Estimated by a model fitted to DFT

TiAl(110)/MoSi₂(101) junction / ML-estimated r²SCAN+rVV10 / interfacial work of separation 3.3 J m⁻²
I4/mmm In(101) on R3m NiS(10-11) / ML-estimated r²SCAN+rVV10 / interfacial work of separation 1.4 J m⁻²
Pm-3m HoTl(100) on Cmcm TiSi2(010) / ML-estimated r²SCAN+rVV10 / interfacial work of separation 3.1 J m⁻²
Pmn21 Ag3PS4(100) on P3221 SiO2(10-11) / ML-estimated r²SCAN+rVV10 / interfacial work of separation 1 J m⁻²
Co₂FeSi(100)/Zr₃Te(110) junction / ML-estimated r²SCAN+rVV10 / interfacial work of separation 4.8 J m⁻²
BeS(111)B/Al₅C₃N(0001) junction / ML-estimated r²SCAN+rVV10 / interfacial work of separation 1.6 J m⁻²
CaS(100)/Ag₂SiS₃(001) junction / ML-estimated r²SCAN+rVV10 / interfacial work of separation 0.5 J m⁻²
Pt₃Si(111̄)/LiPd(101̄1) junction / ML-estimated r²SCAN+rVV10 / interfacial work of separation 3 J m⁻²
Ni(111) on TeO2(101) (paratellurite structure) / ML-estimated r²SCAN+rVV10 (remark: this method failed a lab check: a work of adhesion's change between two substrates) / interfacial work of separation 1.4 J m⁻²
Ti₂N(111)/NaBr(110) junction / ML-estimated r²SCAN+rVV10 (remark: this method failed a lab check: work of separation) / interfacial work of separation 0.7 J m⁻²
AgInSe₂(110)/TiS₂(0001) junction / ML-estimated r²SCAN+rVV10 / interfacial work of separation 0.3 J m⁻²
Fm-3m TaC(100) on R-3m LaCuO2(01-12) / ML-estimated r²SCAN+rVV10 (remark: this method failed a lab check: work of separation) / interfacial work of separation 1.3 J m⁻²
Y₃Ge₅(001)/Zn(0001) junction / ML-estimated r²SCAN+rVV10 / interfacial work of separation 1.3 J m⁻²
Pm-3m LuMg(100) on I4/mmm Gd2BiO2(101) / ML-estimated r²SCAN+rVV10 / interfacial work of separation 2.7 J m⁻²
CrO₂(101)/NiAl(110) junction / ML-estimated r²SCAN+rVV10 / interfacial work of separation 2.1 J m⁻²
Pt₂B(0001)/cubic CdSe(100) junction / ML-estimated r²SCAN+rVV10 (remark: this method failed a lab check: work of separation) / interfacial work of separation 1.8 J m⁻²